Task: estimate the ML-r2SCAN+rVV10 with HSE06 band edges result for Cd(0001) on ZrSiO4(100) (zircon structure).
Answer: electron barrier 1.45 eV

Task: estimate the ML-r2SCAN result for Se in dilute solid solution in cubic Mo (Im-3m).
Answer: heat of solution from its element 1.50 eV

Q: What does ML-HSE06 give for monoclinic Hg₃SrPr₂Te₆ (C2/m) (remark: 4f levels left out)?
A: The predicted band gap is 1.13 eV.

Q: What does ML-HSE06 give for an I-on-Se substitution (I_Se) in orthorhombic Ag₂SeO₄ (Pnma) (remark: further charges may be stable)?
A: The transition level above valence band (+1/0) is 1.20 eV.

Task: estimate the ML-r2SCAN+rVV10 result for the GeTe₂ homobilayer (remark: this method failed a lab check).
Answer: work of separation 0.334 J/m²

Task: estimate the ML-r2SCAN with HSE06 band edges result for C on Sb's site in RhSb2 (P21/c) (in the growth that favours it most) (remark: further charges may be stable).
Answer: formation energy with Fermi level in mid gap 4.07 eV

Q: What does ML-r2SCAN with hybrid band edges give for 4H-SiC with a Hf₀.₇Sc₀.₃O₁.₃₅N₀.₃₄ overlayer (remark: a learned potential made the glass; this method failed a lab check)?
A: The electron barrier is 0.31 eV.

Task: estimate the ML-r2SCAN+rVV10 with HSE06 band edges result for tetragonal K₂PdCl₄ (100) covered by trigonal La₂O₂S (0001).
Answer: valence offset (film less substrate) 0.94 eV

Q: What does ML-r2SCAN with HSE06's shift give for a-(Si₀.₇₃Hf₀.₂₇)O₂ (remark: a learned potential made the glass; this method failed a lab check)?
A: The predicted Tauc gap is 6.31 eV.

Task: estimate the ML-r2SCAN result for the Ga₂AsSb (001)/NiAl interface.
Answer: interface energy 1.24 J/m²

Q: What does ML-r2SCAN with HSE06 band edges give for the CdZnTe₂ (001)/Ni₃Al interface (remark: this method failed a lab check)?
A: The electron barrier is 0.78 eV.

Task: estimate the ML-r2SCAN+rVV10 result for hexagonal Co₃Ga₄(0001) (P-6c2).
Answer: work function 4.62 eV

Q: What does ML-r2SCAN give for orthorhombic Ta₅Mn₂Ge₈ (Immm)?
A: The bulk modulus is 157 GPa.

Task: estimate the ML-r2SCAN+rVV10 result for triclinic N₁₆H₁₁FO₄ (P-1).
Answer: hole mass 14.9 m_e

Task: estimate the ML-r2SCAN result for rhombohedral NiPt₂Ge₄(0001) (R-3m).
Answer: work function 4.54 eV

Task: estimate the ML-r2SCAN result for trigonal ZrThN₃H (P3m1).
Answer: mean electron effective mass 1.01 electron masses